Estimates for ideal, clean interfaces

Formula & Method & Remark & Work of separation W_sep [J m⁻²] \\
\hline
hexagonal nickel antimonide (101̄0) on top of hexagonal niobium nitride (101̄0) & surrogate r²SCAN+rVV10 & - & 0.68 \\
Pm-3m VTc(110) on Pm-3m YZn(100) & surrogate r²SCAN+rVV10 & - & 3.52 \\
P4/nmm TaMoN(001) on I4/mmm Y2BiO2(001) & surrogate r²SCAN+rVV10 & - & 1.74 \\
R-3m Ti5Al2C3(0001) on Cmce KO(111) & surrogate r²SCAN+rVV10 & this method failed a lab check: work of separation & 0.43 \\
tetragonal niobium arsenide (101) on top of orthorhombic calcium bromide (010) & surrogate r²SCAN+rVV10 & this method failed a lab check: work of separation & 0.64 \\
hexagonal BaAg₅(0001) on top of hexagonal Pt₂Si₃(0001) & surrogate r²SCAN+rVV10 & - & 1.86 \\
tetragonal Cr₅B₃(101) on top of bcc lithium(110) & surrogate r²SCAN+rVV10 & - & 2.75 \\
tetragonal trinickel phosphide (110) on top of cubic calcium sulfide (100) & surrogate r²SCAN+rVV10 & this method failed a lab check: work of separation & 1.06 \\